Estimates for ideal, clean interfaces

Formula & Functional & Remark & Work per unit area to separate the interface into two free surfaces [J/m2] \\
\hline
Pnnm CrB4(101) on P63/mmc Nb4AlC3(0001) & ML-estimated r2SCAN+rVV10 & - & 4.99 \\
CoSi(110) on top of ScTaO$_{4}$(110) & ML-estimated r2SCAN+rVV10 & this method failed a lab check: work of separation & 0.96 \\
MoP(10$\bar{1}$0) on top of Bi$_{2}$O$_{2}$Se(101) & ML-estimated r2SCAN+rVV10 & this method failed a lab check: work of separation & 0.86 \\
LaBi(100) on top of Ba$_{2}$ZnAs$_{2}$(010) & ML-estimated r2SCAN+rVV10 & this method failed a lab check: work of separation & 0.87 \\
Pm-3m ScRh3(100) on Im-3m Nb(110) & ML-estimated r2SCAN+rVV10 & - & 5.84 \\
MoSi$_{2}$(001) on top of Zr$_{2}$Ni(101) & ML-estimated r2SCAN+rVV10 & - & 4.23 \\
C2/m NbSb2(001) on R-3m Ba2NF(0001) & ML-estimated r2SCAN+rVV10 & this method failed a lab check: work of separation & 1.06 \\
Zr$_{2}$Si(001) on top of CdTe(100) & ML-estimated r2SCAN+rVV10 & this method failed a lab check: work of separation & 2.34 \\